compound	symmetry	method	remark	result
CaMg3Cu	Cmmm	ML-DFT (r2SCAN)	-	ΔH_f -0.1 eV atom⁻¹
Mo3Ga3Al	R-3m	ML-DFT (r2SCAN)	-	B_0 176 GPa
Ag(001)–Pd₂Si(101̄1) interface	-	ML-r²SCAN+rVV10	this method failed a lab check	W_sep 2.2 J m⁻²
Pr₂Zn₂SbAsO₂	P4mm, tetragonal	ML-DFT (r2SCAN)	without LO-TO splitting	highest optical phonon frequency at Γ 427 cm^-1
N₄Ni(010) surface	Cm, monoclinic	ML-r²SCAN+rVV10	-	ionization potential (IP) 5.1 eV
Mo₃Ge/CdSe(0001̄) Schottky junction	-	ML-r²SCAN with HSE06 band edges	this method failed a lab check	electron injection barrier 0.2 eV
tetragonal BaNb₄O₆(001) deposited on cubic CsF(100)	-	ML-r²SCAN+rVV10	this method failed a lab check	W_sep 1.0 J m⁻²
BeI₂	Fdd2, orthorhombic	ML-hybrid DFT (HSE06)	-	predicted band gap 4.9 eV
Cs₃La₃YF₁₅	P1̄, triclinic	ML-DFT (r2SCAN)	-	predicted band gap 7.2 eV
Al0.125Ga0.875As/AlP on AlAs0.9375P0.0625(001)	-	ML-HSE06 + SOC	this method failed a lab check	valence band offset (Al₀.₁₂₅Ga₀.₈₇₅As relative to AlP) 0.9 eV
tetragonal AgAlTe₂(110) covered by tetragonal AlInP₂(100) [zincblende (110)]	-	ML-r²SCAN+rVV10 with HSE06 band edges	-	valence band offset (AlInP₂ relative to AgAlTe₂) -0.2 eV
Mn₁₉S₄O₅₀	P1̄, triclinic	ML-DFT (r2SCAN)	-	static ε_r 13